Machine-learning estimates, not calculations

Compound	Symmetry	System	Method	Result
zinc-blende ZnSe	F-43m	Li on Zn's site next to interstitial Cr	estimated DFT-HSE06	binding energy (positive if they attract) (Li_Zn(-1) + Cr_i(+1) → Li_Zn–Cr_i(0)) 0.7 eV
indium gallium zinc oxide	No. 10	S_O–Ga_Zn center, ordered alloy	ML-DFT-HSE06	binding energy (positive if they attract) (Fermi level at the conduction band's bottom) 0.01 eV
wurtzite ZnO	P63mc	C on Zn's site next to Zr on Zn's site	estimated DFT-HSE06	binding energy (positive if they attract) (between neutral defects) 1.11 eV
quartz (silicon(IV) oxide)	No. 154	Nb_Si–Ga_Si center	surrogate DFT-HSE06	binding energy (positive if they attract) (Ga_Si(-1) + Nb_Si(-1) → Ga_Si–Nb_Si(-2)) -0.74 eV
α-aluminum(III) oxide	No. 167	Ni_i–Sn_Al center	surrogate DFT-HSE06	binding energy (positive if they attract) (between neutral defects) 0.88 eV
4H-carborundum	-	Li_i–F_C center	surrogate DFT-HSE06	binding energy (positive if they attract) (F_C(0) + Li_i(+1) → F_C–Li_i(+1)) 1.42 eV
2H-WSe2	P63/mmc	Ca on W's site next to I on Se's site	ML-estimated DFT-HSE06	binding energy (positive if they attract) (between neutral defects) 1.93 eV
aluminium nitride	-	V_Al–Sr_Al center	estimated DFT-HSE06	binding energy (positive if they attract) (Fermi level at mid-gap) 0.17 eV